The numbers that follow are not calculations or measurements: all are machine-learned estimates of what the specified method would give. Some random noise has been added.

Modelling Si containing the Hf interstitial attached to the vacancy-dopant cluster Te3V (remark: all defects neutral) with ML-estimated HSE06, one finds that the interstitial trapping energy is 1.50 eV.
For CaSi (CrB type) on Ge(001) with an interstitial vanadium atom at the interface (remark: an idealized interface), the ML-estimated r2SCAN segregation energy (negative when the best interface site is more stable than a site inside the semiconductor) is -2.5 eV.
ML-estimated HSE06 predicts the pair binding energy for a pair of adjacent defects in rutile SnO2 comprising an extra Pt atom between lattice sites and a single Se atom replacing O (remark: all defects neutral) to be 1.07 eV.
ML-estimated r2SCAN puts the bulk-to-interface transfer energy (dopant energy at the best interface site minus that in the semiconductor) for interstitial Ti where Mo3Ge (A15) meets Ge(111) (remark: an idealized interface) at -2.5 eV.
In the case of the Ag interstitial paired with Ta occupying one Si site at nearest-neighbour distance in Si, the neutral-pair binding energy from ML-estimated HSE06 is 1.08 eV.
For a system consisting of the vacancy-dopant cluster BeZnV in germanium, the ML-estimated HSE06 overall cluster binding energy (all species neutral, positive when more stable than the fully separated parts) is 1.9 eV.
The ML-estimated HSE06 incremental interstitial binding energy for the defect in germanium made by adding Cr at an interstitial site to a monovacancy with four Si substituted in its first shell (remark: all defects neutral) is about 3.6 eV.
For an interface between La2Ni3 (relaxed from COD 1540869) and Ge(110) containing an interstitial Na atom (remark: an idealized interface), ML-estimated r2SCAN gives the interface segregation energy as about -0.21 eV.
The ML-estimated HSE06 functional places the neutral complex binding energy for the O_i defect in the first coordination shell of substitutional Pt in Ge (Fd-3m) at about 0.2 eV.
Within ML-estimated HSE06, the pairing energy (isolated neutral defects minus neutral pair, positive if bound) for the Se-on-As substitution and an interstitial Co atom side by side in BAs comes to 1.1 eV.
